Approximate values from a learned model for known or invented materials:

Calculations on LaSiAg2PoSe4S2 (P-1) with ML-r2SCAN+rVV10 yield an electron m* (∥ c) of 0.89 m_0.

Calculations on Ca3AlSi (Pmc21) with ML-r²SCAN yield an E of 60 GPa.

With ML-r2SCAN+rVV10, we obtain for BaSr2CaO4 (P2/m) a lattice vibrational free energy at 50 K of 40.0 meV/atom.

With ML-r2SCAN + SOC, we obtain for PaOSeBr (R3m) a conduction-electron spin splitting of 89.3 meV.

With ML-r²SCAN, we obtain for Ir5Al3 (P-6m2) a colour parameter L* of 80.1.

With ML-r²SCAN, we obtain for Li₄Zr₁₀GeBi₉ (Im3̄, cubic) a mean imaginary part of the interband dielectric function from 800 to 2500 nm of 24.6.

Calculations on Al3Sc(111) on TiAl-ended Ti3AlC(001) (antiperovskite structure) with ML-r2SCAN+rVV10 (remark: this method failed a lab check) yield an effective work of adhesion min(W_sep, 2γ_metal) of 2.40 J m-2.

With ML-r²SCAN, we obtain for NaMnTeO₆ (P2/m, monoclinic) a hole effective mass along [001] of 9.0 m_0.

Calculations on In8Ga3Sn4 (P-4m2) with ML-r²SCAN yield a mean imaginary part of the interband dielectric function from 800 to 2500 nm of 100.6.

Calculations on CuPtO₃ (R3̄, rhombohedral) with ML-r2SCAN+U yield a lattice vibrational free energy at 50 K of 68.3 meV/atom.

Calculations on Ca₂GeSe₃ (Immm, orthorhombic) with ML-r2SCAN+rVV10 shifted to the HSE06 gap yield a long-wavelength refractive index of 3.00.

With ML-r²SCAN, we obtain for K₂Cu₄S₃ (C2/m, monoclinic) a lattice vibrational free energy at 50 K of 28.1 meV/atom.

With ML-r²SCAN, we obtain for Nb4MgRh3 (P4/mmm) a volume-normalized absorption cross section of a small nanosphere in water (700–1350 nm) of 3.69 μm²/μm³.

With ML-r2SCAN+rVV10 shifted to the HSE06 gap, we obtain for In₂PN (P6₃mc, hexagonal) an index of refraction at 589 nm for light polarized perpendicular to the c-axis of 3.05.

Calculations on ordered Ba₀.₅Sr₀.₅CO₃ (P1̄, triclinic) with ML-r²SCAN yield a θD of 335 K.

With ML-r²SCAN, we obtain for KSc18C9 (C2/m) an atomization energy per atom of 5.55 eV/atom.